compound	space group	functional	cohesive energy (E$_{coh}$) [eV/atom]
C6H5ON2Cl	P21/c	ML-r²SCAN+rVV10	4.94
NaBa$_6$GdHf$_2$Ti$_6$O$_{24}$	Cm	ML-DFT (r2SCAN)	6.60
IrTi$_4$Ni$_2$	Fmm2	ML-DFT (r2SCAN)	5.49
I$_2$Ti$_2$CBi$_2$	I4/mmm	ML-r²SCAN+rVV10	4.19
Cd3(SH)4S	C2	ML-r²SCAN+rVV10	2.86
PdCo$_4$Ge$_6$	I$\bar{4}$2m	ML-DFT (r2SCAN)	4.30
KSr$_2$AcBr$_8$	P2/m	ML-r²SCAN+rVV10	4.00
SrTiSi$_3$O$_9$	P$\bar{6}$c2	ML-DFT (r2SCAN)	6.49
Ti$_2$AlTl$_2$In$_4$As$_3$	C2/m	ML-DFT (r2SCAN)	3.31
MgAu$_4$	I4/m	ML-DFT (r2SCAN)	3.38
Rb2NiTe4O15	Amm2	ML-DFT (r2SCAN)	3.77
Se$_2$SrPbSi$_2$Te$_6$	P$\bar{3}$1c	ML-r²SCAN+rVV10	3.48
Fe2YAu	Fm-3m	ML-DFT (r2SCAN)	4.28
ScRh6Al5	Cmmm	ML-DFT (r2SCAN)	5.72
Tl2GaTaS5	#4	ML-DFT (r2SCAN)	4.15
CaGeSiO$_5$	P2/c	ML-DFT (r2SCAN)	5.83